According to ML-r²SCAN+rVV10 with HSE06 band edges, single-layer BiOBr on a graphite electrode (remark: this method failed a lab check) has an n-type SBH of -0.17 eV.